ML estimates for real and hypothetical materials

SrPdO2 (R-3m), (10-11) surface, from the bulk band edges by ML-r²SCAN => ionization potential 2.78 eV
BaZn2TeO6 (C2/c) by ML-r²SCAN => bulk modulus 100 GPa